1. monoclinic Lu2WO6 (P2/c, no. 13), point defect F_O: ML-r²SCAN with HSE06 band edges (remark: further charges may be stable) (+1/0) CTL above the VBM 3.77 eV
2. monoclinic Cs2Pt(IO3)6 (C2, no. 5): ML-hybrid DFT (HSE06) predicted E_gap 3.73 eV
3. cubic ordered Mg0.5Zn1.5CoH6 (110) (Fm-3m, no. 225): ML-DFT (r2SCAN) vacuum work function 4.19 eV
4. IrSi3 on amorphous Al2O3: ML-DFT (r2SCAN) (remark: a learned potential made the glass; this method failed a lab check) Φm,eff 4.10 eV